Task: estimate the ML-r2SCAN result for a dilute Ge impurity in fcc gold.
Answer: ΔH_sol (elemental solute reference) 0.65 eV

Q: What does ML-r²SCAN+rVV10 with HSE06 band edges give for RbPrSe2(0001) covered by Xe(100), coincidence cell 3 (remark: 4f levels left out)?
A: The VBO (Xe − RbPrSe2) is -5.54 eV.

Task: estimate the ML-r2SCAN result for amorphous SiO2/HfO2 with an oxide layer of 75% Ga and 25% Al (remark: a learned potential made the glass; this method failed a lab check; the HfO2 is largely crystalline).
Answer: threshold voltage shift ΔVth 0.151 V

Q: What does ML-r2SCAN give for melt-quenched amorphous Ti0.54Nb0.27Ba0.19O1.945 (remark: a learned potential made the glass)?
A: The total dielectric constant (electronic + ionic) is 23.8.

Q: What does ML-r²SCAN+rVV10 give for amorphous Te51Ge31W18 oxide (remark: a learned potential made the glass)?
A: The density is 5.38 g/cm^3.

Q: What does ML-r2SCAN give for Si3Y4Zr in No. 226?
A: The heat of formation is -0.68 eV atom⁻¹.

Task: estimate the ML-HSE06 result for CMgNa2O4 in No. 7 (remark: without LO-TO splitting).
Answer: highest phonon wavenumber at q = 0 (without LO–TO splitting) 1356 1/cm

Q: What does ML-r²SCAN+rVV10 with HSE06 band edges give for a TiAlN2(001) [rock salt (100)] contact to Te(10-10) (remark: this method failed a lab check)?
A: The n-type Schottky barrier height is 0.28 eV.

Q: What does ML-r2SCAN give for Ca4Cu2O (1 1 0) in No. 227?
A: The E_ads of NH3 (r2SCAN) is -0.83 eV.

Task: estimate the ML-r²SCAN+U result for FeNiO2 in No. 119.
Answer: B0 150 GPa

Q: What does ML-r²SCAN+rVV10 give for the (100) surface of AgAs2P in I-42d?
A: The surface energy per unit area is 0.54 J m-2.

Q: What does ML-r²SCAN+rVV10 give for melt-quenched amorphous Ge0.04As0.38Se0.47S0.11 (remark: a learned potential made the glass)?
A: The formation energy is -0.06 eV atom⁻¹.

Q: What does ML-r2SCAN give for a neutral Zn vacancy in Zn2TiO4 in P4322 (Zn-rich)?
A: The ΔEf is 5.51 eV.

Task: estimate the ML-r2SCAN result for LiAlO2 in Pna21.
Answer: clamped-ion dielectric permittivity ε(∞) 2.66

Q: What does ML-r2SCAN give for the (01-12) surface of Zr5Ta4Mn24B5N7 in R-3m?
A: The E_vac − EF is 3.97 eV.

Q: What does ML-r²SCAN+U give for AsO5SrTi in No. 25 (remark: without LO-TO splitting)?
A: The highest phonon wavenumber at q = 0 (without LO–TO splitting) is 864 1/cm.

Task: estimate the ML-r²SCAN+rVV10 result for melt-quenched amorphous ZrBOxNy (Zr:B = 56:44, O:N = 64:36) (remark: a learned potential made the glass).
Answer: density 4.43 g/cm^3

Task: estimate the ML-HSE06+SOC result for the InGaAs (In content 68.75%)/HgMgS (Hg content 6.25%) interface, pseudomorphic on MgS0.5Se0.5(001) (remark: this method failed a lab check).
Answer: CBO (Hg0.0625Mg0.9375S − In0.6875Ga0.3125As) 0.90 eV

Task: estimate the ML-r²SCAN and r²SCAN+rVV10 result for Th2SeS3 in P-6m2.
Answer: clamped-ion dielectric permittivity ε(∞) 8.1

Q: What does an ML model of a dielectric-dependent hybrid+SOC give for the SrHfO3/Ba0.5Sr0.5ZrO3 interface, pseudomorphic on SrTiO3(001) (remark: this method failed a lab check)?
A: The VBO (SrHfO3 − Ba0.5Sr0.5ZrO3) is -0.01 eV.

Q: What does ML-r2SCAN give for TaB2 on a ZnTe(110) substrate?
A: The interfacial energy σ is 1.41 J m-2.

Q: What does ML-r²SCAN with HSE06 band edges give for Li vacancy in Li2S in P43212 (remark: further charges may be stable)?
A: The (0/−) defect level above the top of the valence band is 1.00 eV.

Task: estimate the ML-r2SCAN result for Sr18C2N4O3F9 in C2/m.
Answer: B0 62 GPa

Q: What does ML-r²SCAN+rVV10 with HSE06 band edges give for cubic ZnS(100) covered by WO3(001)?
A: The VBO (WO3 − ZnS) is -1.82 eV.